Crystal; Symmetry; System; Theory; Remark; Result
BiNbO4; P21/c; (110) surface; ML-r²SCAN; -; IP 6.5 eV
Sr7Ta8O24; I4/mmm; -; ML-r²SCAN; -; modulus of rigidity 99 GPa
MgGaAlTe₄; I4̄; -; ML-r²SCAN and r²SCAN+rVV10; -; static relative permittivity 10
BaSnF₄ (barium tetrafluorostannate); Cmc2₁; neutral vacant F site, F-rich; ML-r²SCAN+U; -; formation energy 5.4 eV
RbCuZrS₃; Cmcm; substitutional Te on the Zr site, in the growth that favours it most; ML-r²SCAN with HSE06 band edges; further charges may be stable; E_form (EF at midgap) 1.6 eV
Tl₂Ru₂O₇ pyrochlore; -; (100) facet; ML-PBEsol; -; surface energy 1.2 J/m2
Ge/Al0.0625Ga0.9375As0.75P0.25 on Ge(001); -; -; ML-HSE06 + SOC; this method failed a lab check; hole barrier from Ge into Al₀.₀₆₂₅Ga₀.₉₃₇₅As₀.₇₅P₀.₂₅ 0.6 eV
SrTb₂O₄; Pnma; -; ML-PBE0; 4f levels left out; estimated band gap Eg 6.0 eV
Sr₂Tl₂Fe₂W₂O₁₁; Pc; -; ML-r²SCAN+U; -; hole effective mass 6 m_0
Nd₂Ta₆Sb₉; I4/mmm; -; ML-r²SCAN+rVV10; 4f levels left out; estimated band gap Eg 0.0 eV
Cs3Na2GdSe6; Cc; -; ML-r²SCAN and r²SCAN+rVV10; -; static relative permittivity 9
KSbO(OH)4; P-1; temperature: 300; ML-r²SCAN; -; mean κ_lat at 300 K with no phonon–isotope scattering (r2SCAN phonon BTE) 2.0 W m⁻¹ K⁻¹
Cu2CdGeTe2O2; P-1; -; ML-r²SCAN; -; static relative permittivity 16
In₀.₅₆₂₅Al₀.₄₃₇₅As₀.₂₅P₀.₇₅/In₀.₈₇₅Ga₀.₁₂₅As heterojunction on GaAs(001); -; -; ML-HSE06 + SOC; this method failed a lab check; hole barrier from In₀.₅₆₂₅Al₀.₄₃₇₅As₀.₂₅P₀.₇₅ into In₀.₈₇₅Ga₀.₁₂₅As -0.8 eV
GeC (germanium carbide); Cm; -; ML-r²SCAN; -; mean κ_lat at 300 K with no phonon–isotope scattering (r2SCAN phonon BTE) 185 W m⁻¹ K⁻¹
VRu₂Zn; P4/mmm; (100) facet; ML-r²SCAN; -; surface energy 2.6 J/m2
amorphous Al₀.₃₈Si₀.₂₉Sc₀.₁₉B₀.₁₄O₁.₆₄₅; -; -; ML-r²SCAN+rVV10; a learned potential made the glass; energy of formation -3.1 eV/atom
Mn3Al10CoNi5; Immm; -; ML-HSE06; -; estimated band gap Eg 0.0 eV
ZnS₀.₉₃₇₅Te₀.₀₆₂₅/Al₀.₅Ga₀.₅As heterojunction on Ge(001); -; -; ML-HSE06 + SOC; this method failed a lab check; hole barrier from ZnS₀.₉₃₇₅Te₀.₀₆₂₅ into Al₀.₅Ga₀.₅As -0.8 eV
K₂LiAlBi₂; Ibam; (101) facet; ML-r²SCAN+rVV10; -; surface energy 0.4 J/m2
MnPS₃ (manganese phosphorus trisulfide); P2₁/c; -; ML-r²SCAN+rVV10; -; ΔHf -0.7 eV/atom
RbErZr₂O₆; Pmn2₁; -; ML-r²SCAN; 4f levels left out; estimated band gap Eg 4.3 eV
Sn(100) on TiO2-ended BaTiO3(001) (cubic perovskite structure); -; -; ML-r²SCAN+rVV10 with HSE06 band edges; -; electron Schottky barrier 0.0 eV
Ni₇Rh₂Cu₂; P1̄; -; ML-r²SCAN; -; bulk modulus B 208 GPa